# Machine-learning estimates (not first-principles results)

Calculations on Cu2LiPSe4 [No. 166] with ML-r2SCAN+rVV10 yield a formation energy of -0.34 eV/atom.
With ML-r2SCAN, we obtain for Ga2MgS4 [No. 121] a formation energy of -1.06 eV/atom.
Calculations on GaMnZnNi [No. 216] with ML-r2SCAN yield a formation energy of -0.24 eV/atom.
With ML-HSE06+D3, we obtain for NiSiTe2 [No. 122] a formation energy of -0.06 eV/atom.